Values estimated by a neural network for real and hypothetical materials (not simulated directly).

Within ML-r2SCAN meta-GGA, Li3La5Mg10Ir2 in P1 is found to have a formation energy of -0.26 eV/atom.
Within ML-r²SCAN+rVV10, Ca4MnAs4 in P42/nmc is found to have a plasma frequency of 1.31 eV.
The (11-20) surface of YPd2Ga in P63/mmc was studied in ML-r2SCAN meta-GGA, where its surface energy equals 1.35 J/m2.
Within an ML model of a dielectric-dependent hybrid+SOC, the interface of YGaO3 with KTa0.75Sb0.25O3 on Na0.5Ag0.5SbO3(001) (remark: this method failed a lab check) is found to have a hole barrier from the first layer into the second of 0.23 eV.
Within ML-r²SCAN+rVV10 with HSE06 band edges, CuAu (101) on a lead(II) oxide (001) substrate is found to have an electron barrier of 0.88 eV.
a rhombohedral germanium telluride (11-20)/dicalcium stannide (100) stack was studied in ML-r²SCAN+rVV10 with HSE06 band edges, where its valence offset (film less substrate) equals -0.31 eV.
Within ML-HSE06 on a learned potential's paths, vacancy-mediated Cu self-diffusion in CuGeO3 in R-3 (ion charge: 2, path: the easiest) is found to have a migration barrier of 1.92 eV.
The point defect Y_{Al} in AlIrO3 in R-3 was studied in an ML model of the study of a defect (r²SCAN, against HSE06's band edges, with one trapped carrier's self-interaction removed) (remark: further charges may be stable), where its defect's formation energy in mid-gap, under the growth that favours it equals 2.24 eV.
A single Ge ↔ Na site swap in Na10Ga2GeC3 in P21 (charge: 0) was studied in ML-r2SCAN meta-GGA, where its energy to exchange two nearby atoms equals 1.43 eV.
Na3Nb2Se6 in P-31m was studied in ML-HSE06 hybrid DFT, where its predicted band gap equals 0.00 eV.
Within ML-r²SCAN+rVV10, amorphous SiBOxNy (Si:B = 60:40, O:N = 34:66) (remark: a learned potential made the glass) is found to have a Young's modulus of 155 GPa.
BaMgHf7O16 in P1 was studied in ML-PBE0, where its static dielectric constant equals 18.6.
Within ML-HSE06 hybrid DFT, the point defect Ga_{As} in MgAs2 in I4122 (remark: further charges may be stable) is found to have a transition level above valence band (0/-1) of 1.01 eV.
Within ML-r2SCAN meta-GGA, Ba4BiAuN in Cmcm is found to have a predicted band gap of 0.00 eV.
Within ML-r2SCAN meta-GGA, Co18SiGe2Pd9 in Cmmm is found to have a formation energy of -0.04 eV/atom.
Within ML-r²SCAN+rVV10, niobium nitride (100)/1L-GeSe is found to have a unrelaxed work of separation of 1.57 J/m².
Cs11Te7H5 in P-3m1 was studied in ML-r²SCAN+rVV10, where its hole mass equals 3.4 m_e.
amorphous P0.6Ti0.4O2.3 was studied in ML-r²SCAN+rVV10 (remark: a learned potential made the glass), where its formation energy equals -2.70 eV/atom.
iridium (001) on a diplatinum silicide (112) substrate was studied in ML-r²SCAN+rVV10 (remark: this method failed a lab check), where its work of separation equals 4.23 J/m².
Within ML-r²SCAN+rVV10, manganese aluminum (101)/PdCu3 (100) (remark: this method failed a lab check) is found to have a work of separation of 3.72 J/m².
rubidium iodide (110) contacted by tetrairon nitride (100) was studied in ML-r²SCAN+rVV10 with HSE06 band edges (remark: this method failed a lab check), where its electron barrier equals 1.19 eV.
Within ML-r2SCAN meta-GGA, Zr7GeO16 in P1 is found to have a bulk modulus of 184 GPa.
Within ML-HSE06 hybrid DFT, C11H12N2O2 in P-1 is found to have a predicted band gap of 3.51 eV.
Within ML-r2SCAN meta-GGA, Fe2SeO6 in P-31m (at 300 K) is found to have an isotopically pure lattice thermal conductivity of 15.1 W/(m K).